{"formula": "rhombohedral Rb₃(B₁₂H₁₂)Br", "sg": "R3̄m", "xc": "ML-r2SCAN shifted to the HSE06 gap", "predicted onset above band gap [eV]": 0.120}
{"formula": "SrMgZnAs2", "sg": "Cmc21", "xc": "ML-r2SCAN+rVV10 shifted to the HSE06 gap", "predicted onset above band gap [eV]": 0.368}
{"formula": "triclinic CaBiO(VO₄)", "sg": "P1̄", "xc": "ML-r2SCAN shifted to the HSE06 gap", "predicted onset above band gap [eV]": 0.159}
{"formula": "C14H20MnN2O10", "sg": "P-1", "xc": "ML-r2SCAN+rVV10 shifted to the HSE06 gap", "predicted onset above band gap [eV]": 0.187}
{"formula": "rhombohedral FrBi(TeO₄)₂", "sg": "R3̄", "xc": "ML-r2SCAN shifted to the HSE06 gap+SOC", "predicted onset above band gap [eV]": 0.410}
{"formula": "monoclinic NaSr₂Si₂Sb₃O₁₄", "sg": "P2₁/c", "xc": "ML-r2SCAN shifted to the HSE06 gap", "predicted onset above band gap [eV]": 0.535}
{"formula": "SrMn4Tl2Cl13", "sg": "R3", "xc": "ML-r2SCAN+U+rVV10 shifted to the HSE06 gap", "predicted onset above band gap [eV]": 0.090}
{"formula": "triclinic K₇ZnAuBr₈", "sg": "P1̄", "xc": "ML-r2SCAN+rVV10 shifted to the HSE06 gap", "predicted onset above band gap [eV]": 0.029}
{"formula": "trigonal PrCrTeO₆", "sg": "P3̄1c", "xc": "ML-r2SCAN+U shifted to the HSE06 gap", "remark": "4f levels left out", "predicted onset above band gap [eV]": 0.241}
{"formula": "orthorhombic Sm₃InS₆", "sg": "Cmc2₁", "xc": "ML-r2SCAN shifted to the HSE06 gap", "remark": "4f levels left out", "predicted onset above band gap [eV]": 0.244}
{"formula": "triclinic C₃₂H₂₈N₄MgO₈", "sg": "P1̄", "xc": "ML-r2SCAN+rVV10 shifted to the HSE06 gap", "predicted onset above band gap [eV]": 0.058}
{"formula": "monoclinic Cs₂NiC₂S₆", "sg": "P2₁/c", "xc": "ML-r2SCAN+rVV10 shifted to the HSE06 gap", "predicted onset above band gap [eV]": 0.133}
{"formula": "triclinic C₂₆H₃₆N₂O₆P₂", "sg": "P1̄", "xc": "ML-r2SCAN+rVV10 shifted to the HSE06 gap", "predicted onset above band gap [eV]": 0.047}
{"formula": "NaPbInCl6", "sg": "P-31c", "xc": "ML-r2SCAN+rVV10 shifted to the HSE06 gap", "predicted onset above band gap [eV]": 0.190}
{"formula": "monoclinic Bi₂PbO₅", "sg": "P2₁/c", "xc": "ML-r2SCAN shifted to the HSE06 gap", "predicted onset above band gap [eV]": 0.190}
{"formula": "trigonal ordered Hg₀.₅Zn₀.₅S", "sg": "P3₁", "xc": "ML-r2SCAN shifted to the HSE06 gap", "predicted onset above band gap [eV]": 0.059}
{"formula": "CdCoF4", "sg": "I41/amd", "xc": "ML-r2SCAN+U+rVV10 shifted to the HSE06 gap", "predicted onset above band gap [eV]": 1.298}
{"formula": "monoclinic Cs₄Au₂BiP", "sg": "P2/c", "xc": "ML-r2SCAN+rVV10 shifted to the HSE06 gap", "predicted onset above band gap [eV]": 0.312}
{"formula": "trigonal LiBe₂NbAgH₄F₇", "sg": "P3̄", "xc": "ML-r2SCAN shifted to the HSE06 gap", "predicted onset above band gap [eV]": 0.059}
{"formula": "Cd4MnO5", "sg": "Cm", "xc": "ML-r2SCAN+U shifted to the HSE06 gap", "predicted onset above band gap [eV]": 0.090}
{"formula": "triclinic Hf₂TiNb₃Fe₃Se₁₈", "sg": "P1̄", "xc": "ML-r2SCAN+U shifted to the HSE06 gap", "predicted onset above band gap [eV]": 0.183}
{"formula": "SnSb4Se7", "sg": "P-3m1", "xc": "ML-r2SCAN shifted to the HSE06 gap+SOC", "predicted onset above band gap [eV]": 0.156}
{"formula": "monoclinic LiTb₂RuO₆", "sg": "P2₁/c", "xc": "ML-r2SCAN shifted to the HSE06 gap", "remark": "4f levels left out", "predicted onset above band gap [eV]": 0.145}
{"formula": "monoclinic Mg₂Sb₂Te₄S", "sg": "P2/m", "xc": "ML-r2SCAN+rVV10 shifted to the HSE06 gap", "predicted onset above band gap [eV]": 0.488}